Values estimated by a neural network for materials that may not exist:

| crystal | symmetry | case | theory | remark | result |
|---|---|---|---|---|---|
| RuO2(110)/1L BiOCl contact | - | - | ML-r²SCAN+rVV10 | - | unrelaxed interfacial cleavage energy 0.43 J m-2 |
| PtRhAl2 | I4/mmm | (301) surface | ML-r²SCAN | - | surface energy σ 1.54 J m-2 |
| amorphous Ni37N28C30P5 | - | - | ML-r²SCAN | a learned potential made the glass | formation energy E_f 0.12 eV per atom |
| tantalum niobium oxide glass (Nb/(Ta+Nb) = 0.13) | - | - | ML-r²SCAN | a learned potential made the glass | ε_s 20.1 |
| BaCaPbO4 | P4/nmm | (110) surface | ML-r²SCAN+rVV10 | - | surface energy σ 0.93 J m-2 |
| tetragonal CdSnP2(110) deposited on monoclinic SrGeO3(10-1) | - | - | ML-r²SCAN+rVV10 with HSE06 band edges | - | valence-band edge of CdSnP2 above that of SrGeO3 3.24 eV |
| Fe–Ga–B glass (81 at.% Fe, 7 at.% Ga and 12 at.% B) | - | - | ML-r²SCAN | a learned potential made the glass; the modulus is about 15% above a fully relaxed glass's | modulus of elasticity in tension 149 GPa |
| orthorhombic SrHfO3(001) on top of tetragonal SrZnF4(001) | - | - | ML-r²SCAN+rVV10 | this method failed a lab check | W_sep 1.90 J m-2 |
| TiBa3O5 | Amm2, orthorhombic | - | ML-r²SCAN | - | m_h* 1.87 mₑ |
| RuCoTiSc | P4mm, tetragonal | - | ML-r²SCAN | - | predicted bandgap energy 0.00 eV |
| amorphous As29Si4Se8S59 | - | - | ML-r²SCAN+D3 | a learned potential made the glass | predicted electronic band gap ignoring tail states 2.16 eV |
| amorphous In37Si23Zn20Ga20 oxide | - | - | ML-r²SCAN+rVV10 | a learned potential made the glass | ρ 5.22 g cm⁻³ |
| MgP3Se3S5 | P-1, triclinic | vacant Se site (VSe) | ML-HSE06 | further charges may be stable | E(0/+) - E_VBM 0.19 eV |
| junction between InP and CdMgSe (12.5% Cd) on a (001) GaSb substrate | - | - | ML-HSE06 with spin–orbit coupling | this method failed a lab check | conduction-band edge of Cd0.125Mg0.875Se above that of InP 0.75 eV |
| C4H3Cl4O4Cs | P-1, triclinic | - | ML-r²SCAN and r²SCAN+rVV10 | - | static dielectric constant ε_0 4.12 |
| AuNb7Ca16Li21N29 | P-1, triclinic | - | ML-r²SCAN | - | B_0 89 GPa |